A machine-learned model estimated all of the following values to approximate the stated functional; they are not calculations or measurements. Some random noise has been added.

Entry for In(101) deposited over Al at 11.7 atoms per nm² on La2SiO5(-101) (X1 oxyorthosilicate structure) (remark: this method failed a lab check: a work of adhesion's change between two substrates): ML-estimated r2SCAN+rVV10 relaxed separation work = 1.0 J/m².
The table lists the ML-estimated r2SCAN+rVV10 work of separation (relaxed, with the impurity staying on whichever surface gives the lower energy) for Ba(110) deposited over F at 14.2 atoms per nm² on TiC(110) (rock salt structure) (remark: this method has passed no lab check, and failed one on pairs that react) as about 1.3 J/m².
The entry for a film of Mo(110) on LaScO3(010) (orthorhombic perovskite structure) with S impurities at 1.1e15 cm⁻² at the interface (remark: not checked against measurements) records the ML-estimated r2SCAN meta-GGA relaxed work of separation as 0.4 J/m².
The ML-estimated r2SCAN meta-GGA data give the interfacial work of separation for In(101) on SrO(001) (rock salt structure) with 8.4 Ti atoms per square nanometre between them (remark: not checked against measurements) as 1.32 J/m².
Modelling Ag(111) on MgAl2O4(001) (spinel structure) with an amount of Zr equivalent to 0.18 ML between them (remark: this method failed a lab check: a work of adhesion's change between two substrates) with ML-estimated r2SCAN+rVV10, one finds that the film-substrate work of separation (including relaxation, with the impurity remaining on the surface where it is more stable) is 1.1 J/m².
At the ML-estimated r2SCAN meta-GGA level, the relaxed film-substrate work of separation for an interface holding C at a dose of 1.2e15 cm^-2 between RuAl(110) and Mo2C(111) (ζ-Fe2N structure) (remark: not checked against measurements) is 3.0 J/m².
Evaluating the interfacial work of separation for Cu(001) in contact with W2C(111) (ζ-Fe2N structure) across an interface containing Cr at an areal density of 10.2 nm^-2 (remark: this method has passed no lab check, and failed one on pairs that react) with ML-estimated r2SCAN+rVV10 gives 4.1 J/m².
Density functional theory with ML-estimated r2SCAN meta-GGA puts the relaxed separation work (lower of the values for leaving the impurity on the film or on the substrate) for the Ni(001)-on-TiO2-ended SrTiO3(001) (cubic perovskite structure) interface carrying an amount of C equivalent to 3/4 ML (remark: not checked against measurements) at about 0.3 J/m².
The relaxed separation work (lower of the values for leaving the impurity on the film or on the substrate) obtained with ML-estimated r2SCAN meta-GGA for the Al(001)/Al2O3(0001) (corundum structure) junction incorporating C at 8.2 atoms per nm² (remark: not checked against measurements) is about 1.1 J/m².
With the ML-estimated r2SCAN+rVV10 functional, the interfacial work of separation (both surfaces relaxed, impurity retained by the one that binds it more strongly) for an interface holding 1.2e15 H atoms per square centimetre between Pt(111) and Al2O3(0001) (corundum structure) (remark: this method failed a lab check: a work of adhesion's change between two substrates) works out to 1.43 J/m².
ML-estimated r2SCAN meta-GGA predicts the work of separation (relaxed, with the impurity staying on whichever surface gives the lower energy) for the Ag(111)/SnO2(100) (rutile structure) boundary decorated with 9.2 atoms/nm² of C (remark: not checked against measurements) to be 0.3 J/m².
Here the film-substrate work of separation (including relaxation, with the impurity remaining on the surface where it is more stable) for an overlayer of Mg(0001) on V-ended V3Si(001) (A15 structure) with 10.1 atoms of O per square nanometre at the buried interface (remark: not checked against measurements) is given by ML-estimated r2SCAN meta-GGA as 1.3 J/m².
In the ML-estimated r2SCAN meta-GGA description of Mo-ended Mo3Si(001) (A15 structure) covered first with 4.9e14 atoms/cm² of N and then with Au(111) (remark: not checked against measurements), the relaxed work of separation is 1.41 J/m².
Note that the ML-estimated r2SCAN+rVV10 work of adhesion (energy per area to part the interface into relaxed surfaces, leaving the impurity where the energy is lower) for a layer of Ca(111) on a substrate of Al-ended Ti2AlC(0001) (211 MAX structure) with 4.1e14 F atoms per square centimetre sandwiched between them (remark: this method has passed no lab check, and failed one on pairs that react) is 1.51 J/m².
For Os(0001)/Nb2O5(111) (B-type pentoxide structure) with Cl at a dose of 6.0e14 cm^-2 between film and substrate (remark: not checked against measurements), the ML-estimated r2SCAN meta-GGA relaxed separation work (lower of the values for leaving the impurity on the film or on the substrate) is about 0.03 J/m².
Density functional theory with ML-estimated r2SCAN+rVV10 puts the relaxed work of separation (impurity left on the energetically preferred surface) for TiSi(001) (FeB structure) coated with In(101), with C impurities at 1.3e15 cm⁻² at the boundary (remark: this method has passed no lab check, and failed one on pairs that react) at about 0.6 J/m².
In ML-estimated r2SCAN+rVV10, the film-substrate work of separation (including relaxation, with the impurity remaining on the surface where it is more stable) associated with TiN(001) (rock salt structure) covered first with 9.0 Cl atoms per square nanometre and then with Nb(110) (remark: this method has passed no lab check, and failed one on pairs that react) is about 0.70 J/m².
The interfacial work of separation (both surfaces relaxed, impurity retained by the one that binds it more strongly) for Ir(111) in contact with Al-ended Ti3AlC2(0001) (312 MAX structure) across an interface containing 10.5 O atoms per square nanometre (remark: not checked against measurements), according to ML-estimated r2SCAN meta-GGA, is 3.14 J/m².
